Predictions of a model fitted to DFT for real and hypothetical materials:

According to ML-r2SCAN+rVV10, Rh(001)/Mo-ended A15-type Mo$_{3}$Si(110) (remark: this method failed a lab check) has an interfacial work of separation of 5.50 J m⁻². At the ML-DFT (r2SCAN) level, amorphous Si$_{0.52}$Ta$_{0.28}$Ti$_{0.2}$O$_{1.43}$N$_{0.48}$ (remark: a learned potential made the glass) shows a formation energy per atom of -2.40 eV per atom. At the ML-HSE06 on a learned potential's paths level, migration of the Cr interstitial in Al1 Cr1 La3 S7 (space group P2$_{1}$) (ion charge: 1, path: the easiest) shows a migration energy of 0.96 eV. At the ML-HSE06 with spin–orbit coupling level, the CdS$_{0.5625}$Se$_{0.3125}$Te$_{0.125}$/Al$_{0.4375}$In$_{0.5625}$P heterojunction, coherently strained to (001)-oriented InP (remark: this method failed a lab check) shows a band offset VBM(CdS$_{0.5625}$Se$_{0.3125}$Te$_{0.125}$) − VBM(In$_{0.5625}$Al$_{0.4375}$P) of -0.24 eV. According to ML-r2SCAN+rVV10, amorphous Y$_{49}$Ge$_{30}$Sn$_{14}$Se$_{7}$ (remark: a learned potential made the glass) has an E-modulus of 67 GPa. According to ML-HSE06, on the structure from r2SCANh, AgAlSiSe4 (space group I-4) has an ion-clamped dielectric constant from the HSE06 hybrid functional of 5.84. According to ML-r2SCAN+rVV10 with HSE06 band edges, the Nb(100) (Im-3m)/AlP(110) (F-43m) interface (remark: this method failed a lab check) has an n-type SBH of 0.72 eV. According to ML-DFT (r2SCAN), Ca1 Cr1 Ni1 Tl2 (space group I-4m2) has a formation energy from the elements of -0.03 eV per atom.